Machine-learning estimates, not calculations

When an orthorhombic Ru2Si (010)/tetragonal V8N (100) stack is calculated with ML-r²SCAN+rVV10, the work of separation is 6.04 J/m^2.
We ran ML-r²SCAN+rVV10 on a tetragonal strontium molybdate (001)/orthorhombic dicesium trisulfide (010) stack and found that its work of separation is 0.29 J/m^2.
We ran ML-r²SCAN+rVV10 on an orthorhombic InGaN2 (100) [wurtzite (11-20)]/cuprite cuprous oxide (111) stack and found that its work of separation is 1.62 J/m^2.
When a fcc gold (111)/tetragonal tribarium silicate (110) stack is calculated with ML-r²SCAN+rVV10 (remark: this method failed a lab check: work of separation), the work of separation is 0.94 J/m^2.
When a cubic trimolybdenum silicide (110)/C15 MgCu2 (110) stack is calculated with ML-r²SCAN+rVV10, the work of separation is 4.76 J/m^2.
We ran ML-r²SCAN+rVV10 on an anti-ThCr2Si2-type Gd2BiO2 (101)/rhombohedral potassium lutetium sulfide (0001) stack (remark: this method failed a lab check: work of separation) and found that its work of separation is 0.9 J/m^2.
We ran ML-r²SCAN+rVV10 on P4/mmm BaNb4O6(001) on R-3m RbTbS2(0001) (remark: this method failed a lab check: work of separation) and found that its work of separation is 0.34 J/m^2.
When the zirconium (0001)/YLF (101) (scheelite structure) interface is calculated with ML-r²SCAN+rVV10 (remark: this method failed a lab check: a work of adhesion's change between two substrates), the work of separation is 0.86 J/m^2.
We ran ML-r²SCAN+rVV10 on a bcc cesium (100)/hexagonal tungsten carbide (10-10) stack and found that its work of separation is 1 J/m^2.
When a hexagonal titanium diboride (0001)/wurtz-stannite Cu2MgSiS4 (010) stack is calculated with ML-r²SCAN+rVV10 (remark: this method failed a lab check: work of separation), the work of separation is 2.78 J/m^2.
When the niobium (110)/pentatungsten trisilicide (101) (W5Si3 structure) interface is calculated with ML-r²SCAN+rVV10 (remark: this method has passed no lab check, and failed one on pairs that react), the work of separation is 4.44 J/m^2.
We ran ML-r²SCAN+rVV10 on Pnma Cr3C2(001) on Fm-3m KCl(100) (remark: this method failed a lab check: work of separation) and found that its work of separation is 0.48 J/m^2.
We ran ML-r²SCAN+rVV10 on a rhombohedral nickel subsulfide (21-31)/cubic cadmium sulfide (110) stack (remark: this method failed a lab check: work of separation) and found that its work of separation is 0.44 J/m^2.
When a hexagonal dysprosium (0001)/tetragonal TiGa3 (112) stack is calculated with ML-r²SCAN+rVV10, the work of separation is 2.74 J/m^2.
We ran ML-r²SCAN+rVV10 on a hexagonal Zr5Al3C (10-10)/rhombohedral RbNdSe2 (10-11) stack (remark: this method failed a lab check: work of separation) and found that its work of separation is 1.1 J/m^2.
We ran ML-r²SCAN+rVV10 on an orthorhombic Ru4Si3 (001)/tetragonal FeNi (001) stack and found that its work of separation is 4.34 J/m^2.
When a fcc rhodium (111)/trigonal dititanium oxide (01-11) stack is calculated with ML-r²SCAN+rVV10, the work of separation is 5.12 J/m^2.
When a cubic aluminum phosphide (110)/γ-Sr2GeSe4 (100) stack is calculated with ML-r²SCAN+rVV10, the work of separation is 0.58 J/m^2.
When a fcc platinum (111)/cubic ZrRu (110) stack is calculated with ML-r²SCAN+rVV10, the work of separation is 4.76 J/m^2.
When a bcc molybdenum (110)/cubic antiperovskite Ca3PN (110) stack is calculated with ML-r²SCAN+rVV10 (remark: this method failed a lab check: work of separation), the work of separation is 1.06 J/m^2.
We ran ML-r²SCAN+rVV10 on a monoclinic Ba3P14 (010)/rhombohedral RbLaS2 (10-11) stack and found that its work of separation is 0.44 J/m^2.
We ran ML-r²SCAN+rVV10 on Fm-3m DyH2(111) on Fd-3m Ti2C(111) and found that its work of separation is 2.94 J/m^2.
We ran ML-r²SCAN+rVV10 on a cubic titanium nitride (100)/cubic cesium chloride (100) stack (remark: this method failed a lab check: work of separation) and found that its work of separation is 0.44 J/m^2.
When an orthorhombic calcium sulfate (100)/trigonal SrZn2P2 (0001) stack is calculated with ML-r²SCAN+rVV10, the work of separation is 0.38 J/m^2.
We ran ML-r²SCAN+rVV10 on Li(110) on Pd2Si(0001) (Fe2P structure) (remark: this method has passed no lab check, and failed one on pairs that react) and found that its work of separation is 2.31 J/m^2.
When an orthorhombic Ru5Si3 (010)/B2 HoMg (100) stack is calculated with ML-r²SCAN+rVV10, the work of separation is 3.78 J/m^2.
We ran ML-r²SCAN+rVV10 on an orthorhombic YGe (001)/tetragonal pentamolybdenum trisilicide (101) stack and found that its work of separation is 2.91 J/m^2.
When an α-W (111)/cubic yttrium dodecaboride (100) stack is calculated with ML-r²SCAN+rVV10, the work of separation is 5.22 J/m^2.
When a hexagonal Ti2InN (0001)/vacancy-ordered double perovskite cesium zirconium chloride (111) stack is calculated with ML-r²SCAN+rVV10 (remark: this method failed a lab check: work of separation), the work of separation is 0.53 J/m^2.
We ran ML-r²SCAN+rVV10 on P63/mmc Cr2AlC(0001) on R-3m RbLuSe2(10-14) (remark: this method failed a lab check: work of separation) and found that its work of separation is 1.32 J/m^2.
We ran ML-r²SCAN+rVV10 on a rock-salt potassium hydride (100)/rhombohedral alumina (0001) stack and found that its work of separation is 1.51 J/m^2.
When I-4 Ni3P(110) on Pm-3m RuAl(111) is calculated with ML-r²SCAN+rVV10, the work of separation is 3.87 J/m^2.